Provenance: each value below was estimated by a machine-learned model emulating the named method, and none was calculated or measured. Some random noise has been added.

The interface segregation energy (referenced to the dopant inside the semiconductor, negative if the best interface site attracts it) obtained with ML-estimated r2SCAN for interstitial W where CoSi2 meets Ge(001) (remark: an idealized interface) is -4.4 eV.
Next is Mg on a host lattice site at the Si(111) face beneath a layer of Ir2Si (Co2Si type) (remark: an idealized interface), where ML-estimated r2SCAN puts the interface segregation energy (referenced to the dopant inside the semiconductor, negative if the best interface site attracts it) at -2.86 eV.
We consider a single Mn interstitial and Ru on the Si sublattice on neighbouring sites in silicon (remark: all defects neutral), for which the ML-estimated HSE06 defect-pair binding energy is about 2.0 eV.
According to ML-estimated r2SCAN, the segregation energy (dopant energy at the best interface site minus that inside the semiconductor) for Cr at an interstitial site at an interface site in the La3In (relaxed from COD 1538828)/Si(001) stack (remark: an idealized interface) equals about -2.04 eV.
ML-estimated HSE06 predicts the pairing energy (isolated neutral defects minus neutral pair, positive if bound) for bixbyite Sc2O3 with C substituting for O sitting right next to Al at a site normally held by Sc to be 0.02 eV.
According to ML-estimated r2SCAN, the segregation energy for an interstitial Au atom where Cr3Ge meets SiGe(001) (remark: an idealized interface) equals -3.0 eV.
Q: What is the ML-estimated HSE06 pair stabilization energy (energy saved by combining two neutral defects into a neutral complex) for Pd substituting for Ge and a single Re atom replacing Ge in adjacent positions in the SiGe (F-43m) lattice? A: 0.26 eV.
For substitutional Zn on the Si site at the boundary between Si(110) and a film of Au (remark: an idealized interface), the interfacial segregation energy (energy at the preferred interface site, taking the semiconductor interior as zero) expected from ML-estimated r2SCAN is about -1.5 eV.
Property: dopant segregation energy (positive if the dopant prefers the semiconductor interior to every interface site); system: N on the Ge sublattice at the interface that Ge(110) forms with Hf5Si3 (Mn5Si3 type) (remark: an idealized interface); ML-estimated r2SCAN value: -4.8 eV.
System: vanadium at a site normally held by Ti next to the Zr_Ti substitutional defect in anatase TiO2; functional: ML-estimated HSE06; pairing energy (isolated neutral defects minus neutral pair, positive if bound): 0.85 eV.
